Dy2(SO4)3 in R-3 by ML-DFT (r2SCAN) -> F_vib(50 K) 92 meV/atom
Ti2CrCoB8 in R-3m by ML-DFT (r2SCAN) -> F_vib(50 K) 98 meV/atom
Sr7In8CuNi8F48 in P-1, triclinic by ML-r²SCAN+U -> F_vib(50 K) 44 meV/atom
Co2Si(As2O7)2 in C2/c by ML-r²SCAN+U -> F_vib(50 K) 81 meV/atom
Cs6Rb6Sr3Pb2I22 in Pmma, orthorhombic by ML-r²SCAN+rVV10 -> F_vib(50 K) 9 meV/atom
Bi2Cr2O9 in Pbcn, orthorhombic by ML-DFT (r2SCAN) -> F_vib(50 K) 67 meV/atom
Ra3SrO4 in P-3m1 by ML-DFT (r2SCAN) -> F_vib(50 K) 29 meV/atom
SrCoAsO6 in P312 by ML-DFT (r2SCAN) -> F_vib(50 K) 75 meV/atom
Cs10Ti2Ge6O15 in I2_13, cubic by ML-r²SCAN+rVV10 -> F_vib(50 K) 45 meV/atom
Y3Au3Sb4 in I-43d by ML-DFT (r2SCAN) -> F_vib(50 K) 19 meV/atom
SrAl2Te4 in I-4, tetragonal by ML-r²SCAN+rVV10 -> F_vib(50 K) 25 meV/atom
Sc4AuGa3 in Pm, monoclinic by ML-DFT (r2SCAN) -> F_vib(50 K) 29 meV/atom
Rb3BH6 in P21/c by ML-DFT (r2SCAN) -> F_vib(50 K) 128 meV/atom
C14H14Cu2I2Pt4 in P-1 by ML-r²SCAN+rVV10 -> F_vib(50 K) 184 meV/atom
Rb3YCl6 in P2_1/c, monoclinic by ML-r²SCAN+rVV10 -> F_vib(50 K) 20 meV/atom
Rb2Cd3S3I2O18 in P1, triclinic by ML-DFT (r2SCAN) -> F_vib(50 K) 74 meV/atom
Li3RhF6 in R-3, rhombohedral by ML-DFT (r2SCAN) -> F_vib(50 K) 59 meV/atom
jarosite (KFe3(SO4)2(OH)6) by ML-r²SCAN+U -> F_vib(50 K) 136 meV/atom
AgPdF4 in P21/c by ML-r²SCAN+U -> F_vib(50 K) 42 meV/atom
TiFeRuSi in P-3m1, trigonal by ML-DFT (r2SCAN) -> F_vib(50 K) 49 meV/atom
SrCuTeCl in P4/nmm by ML-DFT (r2SCAN) -> F_vib(50 K) 21 meV/atom
SrCa(CO3)2 in P2_1/m, monoclinic by ML-DFT (r2SCAN) -> F_vib(50 K) 99 meV/atom
ScP3O9 (scandium metaphosphate) in Cc, monoclinic by ML-DFT (r2SCAN) -> F_vib(50 K) 100 meV/atom
Na3LuBr6 in P-31c, trigonal by ML-r²SCAN+U -> F_vib(50 K) 18 meV/atom
YAl(BO3)2 in R-3, rhombohedral by ML-DFT (r2SCAN) -> F_vib(50 K) 104 meV/atom
Sc2FeGaO6 in R-3, rhombohedral by ML-r²SCAN+U -> F_vib(50 K) 68 meV/atom
YRhIn in Pnma, orthorhombic by ML-DFT (r2SCAN) -> F_vib(50 K) 22 meV/atom
AuSnF4 in C2/c, monoclinic by ML-r²SCAN+U -> F_vib(50 K) 41 meV/atom
AgFe7 in Fm-3m, cubic by ML-DFT (r2SCAN) -> F_vib(50 K) 35 meV/atom
Ca3RhO4F in P-43m, cubic by ML-DFT (r2SCAN) -> F_vib(50 K) 56 meV/atom
CaMnAs in Pnma, orthorhombic by ML-DFT (r2SCAN) -> F_vib(50 K) 29 meV/atom
NbW6Sn6 in P6/mmm, hexagonal by ML-DFT (r2SCAN) -> F_vib(50 K) 26 meV/atom